Estimates from a network trained on simulations for possibly hypothetical materials:

ML-r2SCAN predicts that Ru₄Zr₃P₄ (Immm, #71) has a CIE 1976 lightness of 76.4.
ML-r2SCAN predicts that Y3Pt2Zr (P4/mmm) has a CIE 1976 lightness of 79.2.
ML-r2SCAN predicts that W₆Rh₅Al₁₀Nb₃ (P4/mmm, #123) has a CIE 1976 lightness of 78.8.
ML-r2SCAN predicts that InZrLa₂ (I4/mmm, #139) has a CIE 1976 lightness of 83.2.
ML-r2SCAN gives GdIr2Si2 (P4/nmm) a CIE 1976 lightness of 74.7.
ML-r2SCAN+rVV10 predicts that Pt₂HgZnTa₆Se₆ (Pm, #6) has a CIE 1976 lightness of 70.4.
ML-r2SCAN gives Pt₂Ga₁₀CaSr₂Ba (P1, #1) a CIE 1976 lightness of 80.5.
ML-r2SCAN gives VZnIn (Amm2) a CIE 1976 lightness of 79.5.
ML-r2SCAN gives InNb₄B₂C (P3m1, #156) a CIE 1976 lightness of 75.9.
ML-r2SCAN predicts that GaHf₂P (R3m, #160) has a CIE 1976 lightness of 74.8.
ML-r2SCAN gives Pd₇Ga₇Cr₄Zn₂V₄ (C2, #5) a CIE 1976 lightness of 78.3.
ML-r2SCAN gives AlAg₈V₃ (P3m1, #156) a CIE 1976 lightness of 83.6.
ML-r2SCAN gives Mo₂YSi₂C (P4/mmm, #123) a CIE 1976 lightness of 77.4.
ML-r2SCAN+rVV10 gives BiSnW₈ (I4mm, #107) a CIE 1976 lightness of 77.9.
ML-r2SCAN predicts that Al₃Ir₂Sc₂Ge (Cm, #8) has a CIE 1976 lightness of 76.3.
ML-r2SCAN gives AlCoB (Pnma, #62) a CIE 1976 lightness of 72.0.
ML-r2SCAN gives GaZn₂PtLa (Imm2, #44) a CIE 1976 lightness of 80.6.
ML-r2SCAN gives In₃IrSr (Imma, #74) a CIE 1976 lightness of 77.9.
ML-r2SCAN predicts that Ru₂CaP₄ (I4/mmm, #139) has a CIE 1976 lightness of 70.7.
ML-r2SCAN predicts that HfAgZn14 (Amm2) has a CIE 1976 lightness of 87.8.
ML-r2SCAN gives Rh₁₂PrC₆ (R-3m, #166) a CIE 1976 lightness of 79.0.
ML-r2SCAN gives Ag₂CoFe₄Al₂ (P3m1, #156) a CIE 1976 lightness of 79.0.
ML-r2SCAN gives Y6Zr9Co3Pd3C4 (I-4) a CIE 1976 lightness of 75.9.
ML-r2SCAN predicts that AgCu₂Pd₂Y (Imm2, #44) has a CIE 1976 lightness of 80.8.
ML-r2SCAN predicts that Hf3Au8Bi (P3m1) has a CIE 1976 lightness of 79.2.
ML-r2SCAN predicts that Rh₄Ni₂Sb₃P (P-4m2, #115) has a CIE 1976 lightness of 76.2.
ML-r2SCAN gives Sn₂CoMn₂C (P4/nmm, #129) a CIE 1976 lightness of 77.0.
ML-r2SCAN predicts that Nb7Ge3 (P63mc) has a CIE 1976 lightness of 79.4.
ML-r2SCAN gives LaZr5ScIn5Ir4 (Pm) a CIE 1976 lightness of 76.8.
ML-r2SCAN gives Rh₃YP₂ (C2/m, #12) a CIE 1976 lightness of 76.5.
ML-r2SCAN predicts that Ni₃Al₁₉Ta₁₄Zr₇Y₂ (P4/mbm, #127) has a CIE 1976 lightness of 78.0.
ML-r2SCAN gives CrV₄Sc₆Zr₄S₂₄ (P-1, #2) a CIE 1976 lightness of 61.4.